Output of a DFT surrogate for known or invented materials (not calculations).

With ML-r²SCAN+U, we obtain for HfVSn2O8 in Cc a hole mass of 10 m_e.